Estimates for ideal, clean interfaces

Pbam Bi2Al4O9(010) on F-43m GaAs(110) | ML-estimated r2SCAN+rVV10 | work of separation W_sep 0.5 J m-2
Pb2ZrTiO6(100) [I4mm] [perovskite (110)]/CaS(100) [Fm-3m] interface | ML-estimated r2SCAN+rVV10 | work of separation W_sep 1 J m-2
BaSnO3(100) [Pm-3m]/Ba2In2O5(100) [Ima2] interface | ML-estimated r2SCAN+rVV10 | work of separation W_sep 2.4 J m-2
TaIr3(111) [Pm-3m]/RuAl2(101) [Fddd] interface | ML-estimated r2SCAN+rVV10 (remark: this method failed a lab check: work of separation) | work of separation W_sep 5 J m-2